Estimated by a model fitted to DFT

According to ML-r²SCAN+rVV10, the ZrC (110)/Ce (111) interface (remark: this method has passed no lab check, and failed one on pairs that react) has a work of separation of 3.72 J/m².

At the ML-r²SCAN+rVV10 level, orthorhombic Zn2SnO4 (001) [spinel (100)] with an orthorhombic CuSe2 (101) overlayer (remark: this method failed a lab check: work of separation) shows a work of separation of 0.85 J/m².

At the ML-r²SCAN+rVV10 level, P-6m2 WN(0001) on P63/m Si3N4(0001) (remark: this method failed a lab check: work of separation) shows a work of separation of 4.06 J/m².

According to ML-r²SCAN+rVV10, tetragonal ZnGeAs2 (110) with a B1 LiF (100) overlayer has a work of separation of 0.2 J/m².

According to ML-r²SCAN+rVV10, P6/mmm SrAg5(10-10) on P63/mmc InGaO3(0001) (remark: this method failed a lab check: work of separation) has a work of separation of 2.03 J/m².

According to ML-r²SCAN+rVV10, orthorhombic PdGe (011) with a hexagonal WC (10-11) overlayer has a work of separation of 2.94 J/m².

At the ML-r²SCAN+rVV10 level, F-43m ZnSe(110) on Pm-3m CsCl(100) shows a work of separation of 0.51 J/m².

According to ML-r²SCAN+rVV10, tetragonal NbAs (101) with a hexagonal YSi2 (11-20) overlayer has a work of separation of 2.04 J/m².

According to ML-r²SCAN+rVV10, orthorhombic Nb2B3 (010) with a hexagonal BaAg5 (11-21) overlayer has a work of separation of 2.42 J/m².

At the ML-r²SCAN+rVV10 level, tetragonal TiGa3 (112) with a rhombohedral Ni3S2 (10-11) overlayer shows a work of separation of 1.74 J/m².

At the ML-r²SCAN+rVV10 level, hexagonal TaB2 (10-11) with a hexagonal Cr2AlC (10-10) overlayer shows a work of separation of 2 J/m².

According to ML-r²SCAN+rVV10, P41212 SiO2(100) on I4/mmm Ba2ZrS4(001) has a work of separation of 1.93 J/m².

At the ML-r²SCAN+rVV10 level, Im-3m W(110) on P4/mmm BaNb4O6(100) shows a work of separation of 3.64 J/m².

At the ML-r²SCAN+rVV10 level, orthorhombic LiC (101) with an orthorhombic CoB (110) overlayer (remark: this method failed a lab check: work of separation) shows a work of separation of 1.73 J/m².

At the ML-r²SCAN+rVV10 level, I4/mcm Cr5B3(112) on P63/mmc Sm(0001) shows a work of separation of 3.74 J/m².

According to ML-r²SCAN+rVV10, orthorhombic GaO2H (100) with a tetragonal SrGa4 (101) overlayer (remark: this method failed a lab check: work of separation) has a work of separation of 0.82 J/m².

At the ML-r²SCAN+rVV10 level, cubic GaSb (110) with a cubic MgS (100) overlayer shows a work of separation of 0.24 J/m².

According to ML-r²SCAN+rVV10, tetragonal CuGaSe2 (101) with a hexagonal Cd (0001) overlayer (remark: this method failed a lab check: work of separation) has a work of separation of 0.62 J/m².

At the ML-r²SCAN+rVV10 level, P4/mbm V3B2(201) on Fm-3m LiH(100) (remark: this method failed a lab check: work of separation) shows a work of separation of 1.55 J/m².

According to ML-r²SCAN+rVV10, cubic RuAl (111) with a CaF2-type NiSi2 (110) overlayer has a work of separation of 4.56 J/m².

According to ML-r²SCAN+rVV10, α-SeO2 (100) with a trigonal AlPO4 (0001) overlayer has a work of separation of 0.87 J/m².

According to ML-r²SCAN+rVV10, orthorhombic Sr2Ta2O7 (010) with a tetragonal CuGaSe2 (101) overlayer has a work of separation of 0.36 J/m².

At the ML-r²SCAN+rVV10 level, trigonal AgScSe2 (10-10) with a rhombohedral Sb (0001) overlayer (remark: this method failed a lab check: work of separation) shows a work of separation of 0.42 J/m².

According to ML-r²SCAN+rVV10, Pm-3m TmIn3(100) on I41md NbAs(001) has a work of separation of 3.14 J/m².

According to ML-r²SCAN+rVV10, rhombohedral Pt3Te4 (0001) with a B2 SmRh (110) overlayer has a work of separation of 1.76 J/m².

At the ML-r²SCAN+rVV10 level, hexagonal HfB2 (10-11) with a face-centered cubic Th (111) overlayer shows a work of separation of 3.11 J/m².

At the ML-r²SCAN+rVV10 level, Pm-3m Cu3Au(110) on Pm-3m TmIn3(110) shows a work of separation of 2.48 J/m².

According to ML-r²SCAN+rVV10, cubic Cu3NbSe4 (110) with a cubic CeO2 (110) overlayer has a work of separation of 0.9 J/m².

At the ML-r²SCAN+rVV10 level, 1:2 ordered perovskite Ba3MgNb2O9 (0001) with a tetragonal KAgO (101) overlayer shows a work of separation of 0.99 J/m².

At the ML-r²SCAN+rVV10 level, Cmcm YSi(001) on Cmcm AgCuS(100) (remark: this method failed a lab check: work of separation) shows a work of separation of 2.02 J/m².

At the ML-r²SCAN+rVV10 level, B1 LiF (100) with an orthorhombic SiS2 (010) overlayer shows a work of separation of 0.21 J/m².

According to ML-r²SCAN+rVV10, Pm-3n Nb3Pt(110) on Pmmn Cu3Al(100) has a work of separation of 3.67 J/m².